A fitted model's guesses for possibly hypothetical materials (not first-principles results)

At the ML-r2SCAN level, Sr2AgPO4 in Pbam, orthorhombic shows an estimated band gap of 0.8 eV.
According to ML-HSE06, PdIr2F9 in P321 has an estimated band gap of 0.2 eV.
According to ML-r2SCAN, a neutral vacancy on the oxygen sublattice in CdSc4Pt(AsO4)6 in Imm2, orthorhombic (O-rich limit) has an E_form of 1.7 eV.
According to ML-r2SCAN, NiIrB in Pnma, orthorhombic has a formation enthalpy of -0.2 eV/atom.